As for Ce3MnO, its ML-estimated Debye temperature Θ_D is 188 K.

As for Dy2FeSi6H6O2, its ML-estimated Debye temperature Θ_D is 467 K.